A fitted model's guesses.

Calculations on glassy Si₁₇.₂La₁₅.₄Ti₃.₂O₆₄.₁ with ML-r²SCAN+rVV10 (remark: a learned potential made the glass) yield an energy of formation of -3.4 eV/atom.
With ML-r2SCAN meta-GGA, we obtain for glassy Nb₂₂.₇Hf₆.₈O₇₀.₅ (remark: a learned potential made the glass) a total dielectric constant (electronic + ionic) of 21.
With ML-r²SCAN+rVV10, we obtain for Cs₃ZnCl₅ [P6₃, hexagonal] an estimated energy band gap of 5.0 eV.
Calculations on the Al₀.₃₇₅Ga₀.₆₂₅As₀.₈₇₅P₀.₁₂₅–AlAs₀.₈₇₅P₀.₁₂₅ heterointerface, pseudomorphic on GaAs(001) with ML-HSE06 with spin–orbit coupling (remark: this method failed a lab check) yield a VBO (Al₀.₃₇₅Ga₀.₆₂₅As₀.₈₇₅P₀.₁₂₅ relative to AlAs₀.₈₇₅P₀.₁₂₅) of 0.4 eV.